Surrogate-model predictions

formula & symmetry & case & method & remark & result \\
\hline
4H-SiC & - & sulfur at a silicon site paired with a N_i interstitial & ML-estimated HSE06 & shallow levels aren't counted & 0/-1 charge-state transition energy above the VBM 2.71 eV \\
alpha-Al2O3 & R-3c & nearest-neighbor pair of a N interstitial and substitutional B on the Al sublattice & surrogate HSE06 & shallow levels aren't counted & thermodynamic charge transition level (+1/0) from the valence band 3.13 eV \\
monoclinic HfO2 & P21/c & single Hf interstitial immediately neighbouring a single Sn atom replacing Hf & ML-HSE06 & shallow levels aren't counted & -1/-2 level relative to the VBM 5.26 eV \\
monoclinic ZrO2 & - & K on Zr's site next to Nb on Zr's site & surrogate HSE06 & shallow levels aren't counted & ε(+2/0) above the valence band maximum 0.88 eV \\
beta-Ga2O3 & C2/m & C_Ga-Cl_O pair & ML-HSE06 & - & pair binding energy (C_Ga(+1) + Cl_O(+1) + 2 e⁻ → C_Ga–Cl_O(0)) 0.98 eV \\